ML-r2SCAN+rVV10 gives amorphous Ga56Si44 oxide (remark: a learned potential made the glass) a mass density (ρ) of 3.59 g cm⁻³.